Within ML-r2SCAN+rVV10, a (11-20)-oriented surface of Ge3Sb2SI4 [R3m] is found to have a surface energy of 0.35 J/m2.

Within ML-r2SCAN+rVV10, TaTlAg6Br7Cl5 [C2/c] (remark: without LO-TO splitting) is found to have a top optical phonon of 286 cm-1.

Within ML-r2SCAN meta-GGA, Sc3Ti2Ge3 [Cmcm] (remark: without LO-TO splitting) is found to have a top optical phonon of 310 cm-1.

Within ML-r2SCAN meta-GGA, KMoN2 [P6_3/mmc] is found to have a bulk modulus of 130 GPa.

Within ML-HSE06 hybrid DFT, Zr3ScTe4As4 [P31m] is found to have an estimated band gap of 0.00 eV.

Within ML-r2SCAN meta-GGA, the dilute limit of Mg doping in Sn [I4_1/amd] is found to have a heat of solution from its element of 0.01 eV.

MgOF [P2_1/c] was studied in ML-DFT (PBEsol), where its bulk modulus equals 109 GPa.

amorphous Si54Fe32Mg14 oxide was studied in ML-r2SCAN meta-GGA (remark: a learned potential made the glass), where its static dielectric constant equals 6.81.

Within ML-r2SCAN+rVV10 with HSE06 band edges, W (110) on a KMgF3 (110) substrate is found to have an electron barrier of 3.19 eV.

Within ML-r2SCAN meta-GGA, Pb3Re deposited on a-HfO2, with 4.5 interfacial O atoms per nm² (remark: a learned potential made the glass) is found to have a unrelaxed work of separation of 1.82 J/m².

Within ML-HSE06 + spin-orbit coupling, a ZnxCd1−xTe (x = 0.875)/InxGa1−xAs (x = 0.4375) heterostructure (substrate: CdS(110)) (remark: this method failed a lab check) is found to have a hole barrier from the first layer into the second of 0.13 eV.

Pd (111) on a zinc blende-structured SiC (110) substrate was studied in ML-r2SCAN+rVV10 with HSE06 band edges, where its electron barrier equals 0.89 eV.

Be4Hf3IrO12 [C2] was studied in ML-r2SCAN meta-GGA, where its shear modulus equals 90 GPa.

Within ML-r2SCAN meta-GGA, Li9Ga3Br3N5 [P2_1] is found to have a mean electron mass of 0.36 m_e.

Within ML-r2SCAN with HSE06's shift, a-Hf0.56Al0.44O1.78 (remark: a learned potential made the glass; this method failed a lab check) is found to have an estimated Tauc gap of 5.70 eV.

Within ML-HSE06 + spin-orbit coupling, an In0.125Al0.1875Ga0.6875As0.5625P0.4375/InxAl1−xSb (x = 0.25) heterostructure (substrate: GaAs(001)) (remark: this method failed a lab check) is found to have an electron barrier from the first layer into the second of -0.30 eV.